Machine-learning estimates, not calculations

polar orthorhombic HfO2, nearest-neighbour pair of the Mo_Hf substitutional defect and a single Nb atom replacing Hf by surrogate HSE06 (remark: shallow levels aren't counted) -> -5/-7 thermodynamic level (from VBM) 6.06 eV
4H-SiC, Sc substituting for Si and N on the Si sublattice side by side by ML-HSE06 (remark: shallow levels aren't counted) -> transition level for -1/-2 relative to the VBM 2.95 eV
wurtzite GaN, Ti on Ga's site next to interstitial Be by estimated HSE06 (remark: shallow levels aren't counted) -> +3/+2 thermodynamic level (from VBM) 1.65 eV
low quartz (SiO2), O at a site normally held by Si directly beside an interstitial Cu atom by ML-estimated HSE06 (remark: shallow levels aren't counted) -> ε(+1/0) − E_V 2.94 eV